V_Ge in Ga4Sn4Ge3Se8 (space group I-42d, no. 122) was studied in ML-DFT-HSE06 (remark: further charges may be stable), where its transition level above valence band (0/-1) equals 0.39 eV.

Within ML-DFT-HSE06, Zn_Zr in Zr3GeO8 (space group I-42m, no. 121) (remark: further charges may be stable) is found to have a transition level above valence band (0/-1) of 0.82 eV.

N_O in Li2O2 (space group P6_3/mmc, no. 194) was studied in ML-DFT-HSE06 (remark: further charges may be stable), where its transition level above valence band (0/-1) equals 3.20 eV.

Mo_Eu in Cs3KEu4Mo8O32 (space group F222, no. 22) was studied in ML-DFT-HSE06 (remark: further charges may be stable), where its transition level above valence band (0/-1) equals 3.69 eV.

Interstitial O in Cs2MoO4 (space group P-1) was studied in ML-r²SCAN with HSE06 band edges (remark: further charges may be stable), where its transition level above valence band (0/-1) equals 3.32 eV.

Within ML-DFT-HSE06, Se_Br in hexagonal CsCdBr3 (remark: further charges may be stable) is found to have a transition level above valence band (0/-1) of 1.73 eV.

V_P in CaP2O6 (space group P-31m, no. 162) was studied in ML-DFT-HSE06 (remark: further charges may be stable), where its transition level above valence band (0/-1) equals 2.61 eV.

Within ML-r²SCAN+rVV10 with HSE06 band edges, Li_Zn in ZnAl2Se3S (space group P1, no. 1) (remark: further charges may be stable) is found to have a transition level above valence band (0/-1) of 0.74 eV.

Within ML-DFT-HSE06, N_S in Bi2S3 (space group R-3m, no. 166) (remark: further charges may be stable) is found to have a transition level above valence band (0/-1) of 0.18 eV.

Ge_Sb in GeSb4Se4 (space group P3m1, no. 156) was studied in ML-r²SCAN+rVV10 with HSE06 band edges (remark: further charges may be stable), where its transition level above valence band (0/-1) equals 0.00 eV.

Within ML-r²SCAN with HSE06 band edges, B vacancy in LiGeBO4 (space group I-4) (remark: further charges may be stable) is found to have a transition level above valence band (0/-1) of 2.83 eV.

Within ML-DFT-HSE06, Ca on Ga's site in CdGaPS (space group R3m) (remark: further charges may be stable) is found to have a transition level above valence band (0/-1) of 0.27 eV.